crystal  symmetry  system  method  remark  result
V in Ta at 500 K  -  -  ML-r²SCAN  -  free energy change per solute atom on segregation from the bulk to grain boundaries -0.4 eV
monoclinic Rb₂Li₂USe₄  No. 12  Sr at the Rb position  ML-r2SCAN+rVV10 with HSE06 band edges  further charges may be stable  (0/−) charge transition level above the VBM 2.5 eV
orthorhombic CsF  No. 63  -  ML-optB86b-vdW  -  predicted E_gap 5.5 eV
monoclinic LuVO₂(SeO₃)₂  No. 6  -  ML-r²SCAN  -  effective mass of a hole (m*h) 2.6 m₀